Output of a DFT surrogate for real and hypothetical materials

| compound | symmetry | system | functional | filled surface states above valence top [eV] |
|---|---|---|---|---|
| Sr2VO4F | Pbcm | (100) surface | ML-DFT (r2SCAN) | 0.312 |
| Ba3Ga3Ge2NbO14 | P321 | (10-10) facet | ML-DFT (r2SCAN) | 0.62 |
| MoAgCl5 | C2/c | (001) facet | ML-r2SCAN+U | 0.171 |
| BiHf8PO19 | I4_1/amd | (100) facet | ML-DFT (r2SCAN) | 0.272 |
| CsNaB10O18H4 | Pc | (010) facet | ML-DFT (r2SCAN) | 0.56 |
| FeSr4SbO8 | Cmmm | (041) facet | ML-r2SCAN+U | 0.287 |
| Pr2GeO4CN2 | P-1 | (001) facet | ML-DFT (r2SCAN) | 0.208 |
| GaSr2LiS4 | P2_1/m | (10-4) facet | ML-r2SCAN+rVV10 | 0.155 |
| LiZn(CO3)(OH) | Pmn2_1 | (010) facet | ML-DFT (r2SCAN) | 0.55 |
| TaY3O7 | Cmcm | (101) facet | ML-DFT (r2SCAN) | 0.183 |
| TiOSe | P2_13 | (210) facet | ML-DFT (r2SCAN) | 0.160 |
| Y3PO8H3 | P2_1/m | (10-1) facet | ML-r2SCAN+U | 0.206 |
| MgBeCd8S10 | P-1 | (100) surface | ML-r2SCAN+rVV10 | 0.312 |
| Cr2TlRb3O8 | P-3m1 | (20-21) facet | ML-DFT (r2SCAN) | 0.229 |
| Ba2GeS4 | Pnma | (101) facet | ML-r2SCAN+rVV10 | 0.513 |
| BiGa3Mg4Tb4S16 | Imma | (110) facet | ML-r2SCAN+rVV10 | 0.351 |